Machine-learning estimates for possibly hypothetical materials:

ML-r2SCAN+rVV10 run on Mg2Co3CrS8 [R-3m, no. 166], (0001)-oriented surface finished: surface formation energy = 1.21 J/m^2
ML-r²SCAN run on La3RhTe2 [I4/mmm, no. 139], (110)-oriented surface finished: surface formation energy = 0.50 J/m^2
an ML model of a learned potential run on a-Ge–As–Sb–Te–Se (10 at.% Ge, 23 at.% As, 14 at.% Sb, 17 at.% Te and 36 at.% Se) finished: ρ = 4.83 g/cc
ML-r2SCAN+rVV10 run on C3H12Ga2N2Se7 [P21, no. 4] finished: modulus of rigidity (G) = 7.8 GPa
ML-r²SCAN run on Y4Mn3Co3Al2 [P-6m2], (10-11) surface finished: surface formation energy = 1.45 J/m^2
ML-r2SCAN and r2SCAN+rVV10 run on Ba2CuP [Fm-3m, no. 225] finished: static relative permittivity = 35.0
ML-r²SCAN run on benitoite-type BaTiGe3O9 finished: static relative permittivity = 12.5
ML-r2SCAN+rVV10 with HSE06 band edges run on BaS(100)/SrTiO3(110), coincidence cell 3 finished: hole barrier from BaS into SrTiO3 = 1.59 eV